Approximate values: calculated results with some random noise added.

Note that the approximate HSE06 + SOC segregation energy ΔE_seg vs. bulk for the Sb_Si defect at film site 1 of Si/a-Ti0.50Si0.50 interface sample 7 (coordination environment: 3 Ti, 2 Si) is -1.43 eV.
Using approximate r2SCAN (Ansatz, on VASP's structure, force limit: 0.01), we find that the segregation energy ΔE_seg vs. bulk for sulfur replacing silicon at site 3 (surrounded by 3 Ti and 3 Si) in atomic plane 2 of sample 11 of an amorphous Ti0.50Si0.50 contact on silicon is about -2.48 eV.
Applied to the boron impurity occupying silicon site 3 in plane 3, surrounded by 4 Si, at an amorphous Ti0.50Si0.50 contact on silicon (sample 7), approximate r2SCAN (Ansatz, unrelaxed, k points: 4) gives the segregation energy ΔE_seg vs. bulk as about -0.5 eV.
The table lists the approximate r2SCAN (VASP, relaxed, spin orbit: False) segregation energy ΔE_seg vs. bulk for the indium impurity occupying silicon site 1 in plane 4, surrounded by 4 Si, at an amorphous Pt0.50Si0.50 contact on silicon (sample 4) as about 0.25 eV.
